Estimated by a model fitted to DFT

compound, symmetry, system, functional, result
HfZrO4, Pc, "C-on-O substitution next to the F interstitial, an ordered alloy", ML-predicted HSE06, fixed-charge binding energy (q = +4) 2.12 eV
monoclinic HfO2, -, Cd_Hf-V_Hf pair, ML-predicted HSE06, pair binding energy (Cd_Hf(-2) + v_Hf(-2) → Cd_Hf–v_Hf(-4)) -0.14 eV